Properties predicted by machine learning for real and hypothetical materials (not first-principles results):

Cs₄Rb₂Na₃Al₃F₁₈ (P2₁/c), at T = 300 K by ML-r2SCAN → coherences' conductivity κC as a percentage of total lattice thermal conductivity 42.8
LuY₂ScGa₂Sb₂O₁₄ (C2/m), at T = 300 K by ML-r2SCAN → coherences' conductivity κC as a percentage of total lattice thermal conductivity 21.6
AgZn₂TbSe₄ (Pm), at T = 300 K by ML-r2SCAN → coherences' conductivity κC as a percentage of total lattice thermal conductivity 16.7
BaCa4Se5 (C2/m), at 300 K by ML-r²SCAN+rVV10 → coherences' conductivity κC as a percentage of total lattice thermal conductivity 4.3
La2MgZrO6 (P21/c), at 300 K by ML-r2SCAN → coherences' conductivity κC as a percentage of total lattice thermal conductivity 12.3
GdTiTaO₆ (P2₁/c), at T = 300 K by ML-r2SCAN → coherences' conductivity κC as a percentage of total lattice thermal conductivity 12.2
GePa2O6 (Cc), at 300 K by ML-r2SCAN → coherences' conductivity κC as a percentage of total lattice thermal conductivity 12.0
Tl₂TeBr₆ (Fm3̄m), at T = 300 K by ML-r²SCAN+rVV10 → coherences' conductivity κC as a percentage of total lattice thermal conductivity 34.9
Na₂Ca₂Hf₂MgAg₆S₁₁ (P3̄m1), at T = 300 K by ML-r²SCAN+rVV10 → coherences' conductivity κC as a percentage of total lattice thermal conductivity 34.2
Rb₂TiCl₂F₄ (P1̄), at T = 300 K by ML-r²SCAN+rVV10 → coherences' conductivity κC as a percentage of total lattice thermal conductivity 28.3
MgCd₂S₃ (Imm2), at T = 300 K by ML-r²SCAN+rVV10 → coherences' conductivity κC as a percentage of total lattice thermal conductivity 1.1
Sr6La2Bi3Sb3 (C2), at 300 K by ML-r2SCAN → coherences' conductivity κC as a percentage of total lattice thermal conductivity 12.5